# Output of a DFT surrogate for known or invented materials

Formula	Space group	Theory	Maximum longitudinal piezoelectric stress coefficient [C m⁻²]
Gd₇YO₁₂	No. 24	ML-r2SCAN	0.02
MnY₂TcO₆	No. 146	ML-r²SCAN+U and HSE06	1.26
Co₃MnS₄	No. 215	ML-r²SCAN+U and HSE06	0.28
MgCo12Hg3S16	P-43m	ML-r²SCAN+U and HSE06	0.26
Ca2SO5	C2	ML-r2SCAN	0.55
K₂NiGe₂O₆	No. 20	ML-r2SCAN	0.09
MgAl₄P₄Se	No. 160	ML-r2SCAN	0.09
CaFeWO6	P312	ML-r²SCAN+U and PBEsol+U	0.46
MnSc₂ZrO₆	No. 146	ML-r²SCAN+U and HSE06	0.57
K4Ta3NbSnO14	I-4	ML-r2SCAN	0.83
Au₃SeF	No. 156	ML-r2SCAN	0.36
BaAl2TlF9	C2	ML-r2SCAN	0.60
SrPdIrO₆	No. 149	ML-r²SCAN and HSE06	0.17
Ra2LaCu2GaO7	Ima2	ML-r²SCAN and HSE06	0.56
Mg6Zn9Cd5S20	P-43m	ML-r²SCAN+U and HSE06	0.27
KLi₃(NH₂)₄	No. 113	ML-r2SCAN	0.03
ordered Mg₀.₇₅Zn₀.₂₅Te	No. 215	ML-r²SCAN+rVV10 and r²SCAN	0.12
TlNbSeCl4	C2	ML-r²SCAN+rVV10 and r²SCAN	0.44
HfSnO₄	No. 1	ML-r2SCAN	0.61
MnSnTeO6	P321	ML-r²SCAN+U and HSE06	0.10
W4Se6SO	C2	ML-r²SCAN+rVV10 and r²SCAN	0.13
CuRbGeTe₄	No. 82	ML-r²SCAN+rVV10 and r²SCAN	0.21
MgGa₂Te₃Se	No. 1	ML-r²SCAN+rVV10 and r²SCAN	0.14
ordered SnSe₀.₅Te₀.₅	No. 26	ML-r²SCAN+rVV10 and r²SCAN	0.92